crystal	symmetry	case	functional	remark	IP [eV]
(011̄2)-oriented rhombohedral MgNiO₃ surface	R3̄	-	ML-r2SCAN+U+rVV10	-	6.32
(021)-oriented orthorhombic GaLaO₃ surface	Pnma	-	ML-r²SCAN	-	6.38
(112)-oriented monoclinic N₂₄Si₁₇Ti surface	Pm	-	ML-r²SCAN	-	5.55
(210)-oriented tetragonal HgNa₂O₂ surface	P4₃2₁2	-	ML-r²SCAN	-	4.26
(101̄1)-oriented rhombohedral NiO₃Tc surface	R3̄	-	ML-r²SCAN	-	5.16
(001)-oriented monoclinic In₂Sc₂Se₅Te surface	P2₁/m	-	ML-r2SCAN+rVV10	-	5.97
(110)-oriented tetragonal CdCu₂Te₄Ti surface	P4̄2m	-	ML-r2SCAN+rVV10	-	4.91
(112̄3)-oriented rhombohedral Ag₃O₃Pr surface	R3̄	-	ML-r²SCAN	4f levels left out	4.89
(010)-oriented orthorhombic Ba₂O₅Zn₃ surface	Immm	-	ML-r²SCAN	-	4.19
(001)-oriented orthorhombic GaNi₂O₅Sc surface	Pnma	-	ML-r²SCAN	-	5.67
LaGeSe3	P21/c	(010) surface	ML-r2SCAN+rVV10	-	5.67
(012)-oriented triclinic GaLa₃O₇ surface	P1̄	-	ML-r²SCAN	-	5.32
Mg4W3S7	Fm-3m	(100) surface	ML-r²SCAN	-	4.17
(110)-oriented monoclinic Cd₂O₇SrTe₂ surface	C2	-	ML-r²SCAN	-	5.95
(0001)-oriented rhombohedral BrF₂Y surface	R3̄m	-	ML-r2SCAN+rVV10	-	8.06
NaI	Fm-3m	(331) surface	ML-r2SCAN+rVV10	-	6.12
(112̄1)-oriented trigonal As₈Se₃Si₆ surface	P31m	-	ML-r²SCAN	-	5.28
(131)-oriented monoclinic HgLi₂S₂ surface	C2/m	-	ML-r²SCAN	-	5.82
(112̄0)-oriented trigonal AsBeGaSe surface	P3m1	-	ML-r2SCAN+rVV10	-	5.51
(310)-oriented monoclinic Hf₂O₅Sr surface	C2/c	-	ML-r²SCAN	-	5.90
(0001)-oriented rhombohedral Sb₃Te₆Y surface	R3̄m	-	ML-r2SCAN+rVV10	-	5.52
(201)-oriented orthorhombic Bi₂O₅Ru surface	Pnma	-	ML-r2SCAN+rVV10	-	4.42
(112̄0)-oriented rhombohedral NaO₆Sr₃Ta surface	R3̄c	-	ML-r²SCAN	-	3.75
Pb2ZrO5	P212121	(001) surface	ML-r²SCAN	-	6.02
(101)-oriented tetragonal KN₂NaO₆ surface	I4̄2d	-	ML-r²SCAN	-	6.23
(100)-oriented orthorhombic Hf₂O₆Ti surface	Pca2₁	-	ML-r²SCAN	-	7.43
Ra5Sb2O2	P4/mmm	(102) surface	ML-r2SCAN+rVV10	-	2.14
SnGeS2	Pmn21	(110) surface	ML-r²SCAN	-	5.04
(0001)-oriented rhombohedral I₂Ir surface	R3̄m	-	ML-r2SCAN+D4	-	5.03
(010)-oriented orthorhombic Cd₂GeN₄Si surface	Pmn2₁	-	ML-r2SCAN+rVV10	-	4.57
(011)-oriented orthorhombic Ga₂MgSe₂Te₂ surface	Cccm	-	ML-r2SCAN+rVV10	-	5.94
(010)-oriented monoclinic Li₃Se₄V surface	C2/c	-	ML-r2SCAN+rVV10	-	5.75